# ML estimates for possibly hypothetical materials (not simulated directly)

[ML-r²SCANh] Bi₂KCsC₄O₁₂ (Pmna, no. 53): static dielectric constant κ = 12.4
[ML-r²SCAN+rVV10] Ir(001) on AlPO4(10−12) (berlinite structure) (remark: this method failed a lab check): interface separation energy = 0.91 J/m²
[ML-r²SCAN+rVV10] Zn₃Pt₂Sm (P6/mmm, no. 191), (112̄1) surface plane: work function φ = 4.00 eV
[ML-r²SCAN+U] CoNi₅LiO₈ (Immm, no. 71): enthalpy of formation = -1.27 eV/atom
[ML-r2SCAN] Al₅CrTi₂ (P4/mmm, no. 123): modulus of rigidity (G) = 87 GPa
[ML-r2SCAN] melt-quenched amorphous P₀.₇₈B₀.₂₂OxNy (N/(N+O) = 0.38) (remark: a learned potential made the glass): static k value = 5.51
[ML-r²SCAN with HSE06 band edges] TaPd₃/ZnS (001) Schottky junction (remark: this method failed a lab check): electron injection barrier = 1.27 eV
[ML-r2SCAN] ZnAs2 (Pna21), (100) surface: ionization potential = 4.90 eV
[ML-r2SCAN] In₈PtS₈ (Fm3̄m, no. 225): static dielectric constant κ = 20.9
[ML-r2SCAN] PdMo₂BaO₈ (Cmmm, no. 65) (remark: without LO-TO splitting): top zone-centre optical mode = 866 1/cm
[ML-r2SCAN] IrO₂/AlN (0001) Schottky junction: γ_int = -4.13 J/m²
[ML-r²SCAN with HSE06 band edges] PdSn/CdS (0001̄) Schottky junction (remark: this method failed a lab check): electron injection barrier = 0.42 eV
[ML-r2SCAN] a-Ni₉₅P₅ (at.%) (remark: a learned potential made the glass; the modulus is about 15% above a fully relaxed glass's): modulus of elasticity in tension = 126 GPa
[ML-r2SCAN] crystalline Ti3MoC4 on amorphous HfO2 (remark: a learned potential made the glass; this method failed a lab check): Φ_m,eff = 4.34 eV
[ML-r2SCAN] BaNiGe3O8 (P-1): estimated E_g = 2.32 eV
[ML-r2SCAN] TaHf₃N₄ (Pm3̄m, no. 221): room-temperature resistivity = 19.3 μΩ·cm